ML-r2SCAN+rVV10 with HSE06 band edges predicts that the NaErS2(0001)/SnO2(100) heterojunction (remark: 4f levels left out) has a valence offset (film less substrate) of 3.2 eV.

ML-r2SCAN predicts that glassy Si0.65P0.35Ox (remark: a learned potential made the glass) has a static dielectric constant of 4.2.

ML-HSE06 predicts that SrHfB2O6 in No. 26 has a static dielectric constant of 10.

ML-r2SCAN predicts that Ir5Mo10Fe3Mn6 in No. 12 has a bulk modulus of 215 GPa.